Estimated by a model fitted to DFT

| Formula | Theory | Remark | Result |
|---|---|---|---|
| cubic Ta (100) grown on tetragonal MnPd (101) | ML-r²SCAN+rVV10 | - | work of interfacial separation 4 J/m² |
| cubic LaNi₂ (100) grown on hexagonal Ta₃AlC₂ (0001) | ML-r²SCAN+rVV10 | - | work of interfacial separation 3.8 J/m² |
| rhombohedral Bi₂GeTe₄ (0001) grown on tetragonal WO₃ (001) | ML-r²SCAN+rVV10 | - | work of interfacial separation 0.25 J/m² |
| cubic PrCd (110) grown on cubic LaRh₂ (111) | ML-r²SCAN+rVV10 | - | work of interfacial separation 2.44 J/m² |
| tetragonal SnO₂ (101) grown on cubic Ba₂MgWO₆ (111) | ML-r²SCAN+rVV10 | - | work of interfacial separation 1.48 J/m² |
| tetragonal Hf₂Si (101) grown on hexagonal C (0001) | ML-r²SCAN+rVV10 | - | work of interfacial separation 0.96 J/m² |
| tetragonal WB (001) grown on tetragonal Hf₂Si (101) | ML-r²SCAN+rVV10 | - | work of interfacial separation 4.05 J/m² |
| cubic ScPt₃ (111) grown on tetragonal PdHg (110) | ML-r²SCAN+rVV10 | - | work of interfacial separation 2.74 J/m² |
| cubic LuPd (110) grown on orthorhombic Si₂N₂O (110) | ML-r²SCAN+rVV10 | this method failed a lab check: work of separation | work of interfacial separation 2.76 J/m² |
| hexagonal WC (101̄0) grown on tetragonal Mo₂B (001) | ML-r²SCAN+rVV10 | - | work of interfacial separation 6.38 J/m² |
| Cmcm Hf3AlN(001) on Pm-3m BaMoO3(110) | ML-r²SCAN+rVV10 | - | work of interfacial separation 2.4 J/m² |
| cubic MgCu₂ (110) grown on trigonal GaAsO₄ (011̄2) | ML-r²SCAN+rVV10 | this method failed a lab check: work of separation | work of interfacial separation 1.91 J/m² |
| rhombohedral Ti₈C₅ (0001) grown on rhombohedral B₆P (0001) | ML-r²SCAN+rVV10 | this method failed a lab check: work of separation | work of interfacial separation 5.88 J/m² |
| orthorhombic FeP₂ (101) grown on orthorhombic SiSe₂ (110) | ML-r²SCAN+rVV10 | - | work of interfacial separation 0.35 J/m² |
| La(111) on B-ended MgB2(0001) (aluminium diboride structure) | ML-r²SCAN+rVV10 | this method has passed no lab check, and failed one on pairs that react | work of separation (WoS) 4.39 J/m² |
| hexagonal Tm (0001) grown on tetragonal NbAs (103) | ML-r²SCAN+rVV10 | - | work of interfacial separation 3.16 J/m² |